A fitted model's guesses for materials that may not exist (not first-principles results):

Q: What does ML-r²SCAN+U give for Bi$_{12}$MnPd$_{20}$ intermetallic (I23)?
A: The F$_{vib}$(298 K) is -65 meV per atom.

Q: What does ML-r²SCAN+rVV10 shifted to the HSE06 gap give for C11H18F3NO3 (P21/m)?
A: The Abbe number is 55.7.

Task: estimate the ML-PBEsol+U result for Sr$_7$Cu$_{10}$Pt$_2$S$_{14}$O$_5$ (R3).
Answer: α$_{el}$ 76 Å³ per formula unit

Task: estimate the ML-r2SCAN result for SrPd$_5$P$_2$ (strontium palladium phosphide) (I4/mmm).
Answer: reflectance at a wavelength of 650 nm 47.0 %

Q: What does ML-r2SCAN give for SrCa$_3$Hf$_{12}$Nb$_4$Rh$_{20}$ (P4/mmm)?
A: The reflectance at a wavelength of 633 nm is 48.7 %.

Q: What does ML-r2SCAN give for Sc$_6$RuZn intermetallic (I4/mmm)?
A: The Im ε$_{inter}$ at ħω = 0.75 eV is 44.0.

Task: estimate the ML-r²SCAN+rVV10 shifted to the HSE06 gap result for C14H15Cl2N3Zn (P-1).
Answer: lowest photon energy with direct absorption coefficient α$_{dir}$ ≥ 10 μm⁻¹ 3.66 eV

Q: What does ML-r²SCAN+rVV10 shifted to the HSE06 gap give for CsRbTl$_2$Cl$_8$ (cesium rubidium thallium chloride) (I-4)?
A: The birefringence at a wavelength of 589 nm is 0.0178.

Q: What does ML-r²SCAN with HSE06 band edges give for Sm on Ga's site in SmGaSiB2O8 (Pnma) (in the growth that favours it most) (remark: further charges may be stable)?
A: The defect formation energy of the 0 charge state for E$_F$ at the valence band edge is 2.24 eV.

Q: What does ML-r²SCAN+U shifted to the HSE06 gap give for Sr$_2$ZrSnO$_6$ (strontium zirconium tin oxide) (P2$_1$/c)?
A: The birefringence Δn at long wavelengths is 0.0081.

Q: What does ML-r²SCAN+rVV10 give for Mg(0001) deposited on Ta$_2$O$_5$(111) (B-type pentoxide type)?
A: The interfacial distance is 1.31 Å.

Task: estimate the ML-HSE06 result for magnesium pyrovanadate (Mg$_2$V$_2$O$_7$) (C2/m).
Answer: estimated electronic band gap E$_g$ with SOC included 4.11 eV

Q: What does ML-r²SCAN+rVV10 give for C$_{14}$H$_{20}$CuN$_8$O$_8$ (P-1)?
A: The magnetisation μ$_{0M}$ is 0.030 T.

Q: What does ML-r2SCAN give for YPd$_5$Ag$_2$ intermetallic (I4/mmm)?
A: The width of the energy range where the principal components of Re ε differ in sign is 0.000 eV.

Task: estimate the ML-r²SCAN+rVV10 result for amorphous Ba57In18Sn16Al9 oxide (remark: a learned potential made the glass).
Answer: cation coordination number (mean) 5.68

Task: estimate the ML-r2SCAN result for Sr$_2$PdSn$_2$ intermetallic (C2/m) (remark: probably metallic, and in good metals electrons carry most of the heat).
Answer: minimum lattice thermal conductivity 0.447 W/mK